Machine-learning estimates, not calculations

Calculations on interstitial zinc diffusion in ZrO₂ in P2₁/c, No. 14 (monoclinic, +2 charge state) with estimated r2SCAN meta-GGA yield a migration barrier of 2.16 eV.